Machine-learning estimates, not calculations

We ran ML-predicted r2SCAN+rVV10 on Pt2Ge3(001) [Pnma] on top of InGaP2(100) [P-4m2] [zincblende (110)] (remark: this method failed a lab check: work of separation) and found that its work of interfacial separation is 1.37 J/m^2.
When ZrRu(110) [Pm-3m] on top of YRh2(110) [Fd-3m] is calculated with ML-predicted r2SCAN+rVV10, the work of interfacial separation is 3.85 J/m^2.
We ran ML-predicted r2SCAN+rVV10 on Ru2B3(10-10) [P63/mmc] on top of In(101) [I4/mmm] and found that its work of interfacial separation is 2.27 J/m^2.
When LaTe(100) [Fm-3m] on top of TaP(103) [I41md] is calculated with ML-predicted r2SCAN+rVV10, the work of interfacial separation is 1.71 J/m^2.